Estimates for ideal, clean interfaces

ML-estimated r²SCAN+rVV10 gives a film of cubic Ca₃BiN(100) on cubic BaZrO₃(100) a W_sep of 1.87 J m-2.
ML-estimated r²SCAN+rVV10 gives a film of TaN(101̄0) (P6̄m2) on tetragonal Ca₄P₂O(001) (remark: this method failed a lab check: work of separation) a W_sep of 1.43 J m-2.
ML-estimated r²SCAN+rVV10 gives a film of hexagonal Ti(101̄0) on orthorhombic Ta₅B₆(010) a W_sep of 6.01 J m-2.
ML-estimated r²SCAN+rVV10 gives a film of cubic CoGa(110) on cubic PbS(111) (remark: this method failed a lab check: work of separation) a W_sep of 0.84 J m-2.
ML-estimated r²SCAN+rVV10 gives a film of rhombohedral Ti₈C₅(0001) on cubic Ti₂C(111) a W_sep of 6.51 J m-2.
ML-estimated r²SCAN+rVV10 gives a film of trigonal Ta₂C(011̄1) on hexagonal Ti₅Si₃(101̄1) a W_sep of 3.79 J m-2.
ML-estimated r²SCAN+rVV10 predicts that Ba(110) on a Mo-terminated cubic perovskite-structured SrMoO₃(001) substrate (remark: this method has passed no lab check, and failed one on pairs that react) has a W_sep of 1.9 J m-2.
ML-estimated r²SCAN+rVV10 predicts that a film of tetragonal Ta₂B(001) on orthorhombic CaNb₂O₄(100) (remark: this method failed a lab check: work of separation) has a W_sep of 1.94 J m-2.
ML-estimated r²SCAN+rVV10 predicts that a film of orthorhombic AlGaN₂(010) [wurtzite (10-10)] on cubic K₂SnCl₆(100) has a W_sep of 0.41 J m-2.
ML-estimated r²SCAN+rVV10 predicts that a film of cubic TiTc(100) on orthorhombic Pt₂Ge₃(100) has a W_sep of 4.93 J m-2.
ML-estimated r²SCAN+rVV10 gives a film of hexagonal Zr(101̄1) on orthorhombic BiInO₃(010) (remark: this method failed a lab check: work of separation) a W_sep of 4.68 J m-2.
ML-estimated r²SCAN+rVV10 predicts that C2/m NbSb2(20-1) on P4/mmm NbIr(100) has a W_sep of 2.98 J m-2.
ML-estimated r²SCAN+rVV10 gives I4/mmm SrGa4(103) on Imma Zn2SnO4(001) [spinel (100)] (remark: this method failed a lab check: work of separation) a W_sep of 1.52 J m-2.
ML-estimated r²SCAN+rVV10 gives a film of rhombohedral Ti₂O₃(011̄2) on tetragonal Ta₂Se(001) a W_sep of 0.61 J m-2.
ML-estimated r²SCAN+rVV10 predicts that a film of hexagonal Ta₅N₆(0001) on orthorhombic W₂C(010) has a W_sep of 3.23 J m-2.
ML-estimated r²SCAN+rVV10 gives a film of cubic TiIr₃(100) on rhombohedral CaCN₂(011̄2) (remark: this method failed a lab check: work of separation) a W_sep of 1.37 J m-2.
ML-estimated r²SCAN+rVV10 gives a film of cubic NbO(100) on cubic Pd(100) a W_sep of 4.52 J m-2.
ML-estimated r²SCAN+rVV10 gives a film of cubic GaN(110) on cubic Cu₃NbS₄(110) a W_sep of 0.96 J m-2.
ML-estimated r²SCAN+rVV10 gives a film of tetragonal Pt₃Ge(101) on hexagonal NbSi₂(101̄0) a W_sep of 3.61 J m-2.
ML-estimated r²SCAN+rVV10 predicts that a film of cubic Na(110) on rhombohedral NaYS₂(101̄1) (remark: this method failed a lab check: work of separation) has a W_sep of 0.51 J m-2.
ML-estimated r²SCAN+rVV10 predicts that a film of orthorhombic WP₂(010) on orthorhombic BaBr₂(100) (remark: this method failed a lab check: work of separation) has a W_sep of 0.59 J m-2.
ML-estimated r²SCAN+rVV10 predicts that Mg(0001) on Ta-ended TaB2(0001) (aluminium diboride structure) (remark: this method has passed no lab check, and failed one on pairs that react) has a W_sep of 3.02 J m-2.
ML-estimated r²SCAN+rVV10 gives Pt(001) on a FeB-structured HfSi(210) substrate (remark: this method has passed no lab check, and failed one on pairs that react) a W_sep of 4.86 J m-2.
ML-estimated r²SCAN+rVV10 gives I-43d Sc4C3(110) on P-43n Ag3PO4(110) a W_sep of 3.21 J m-2.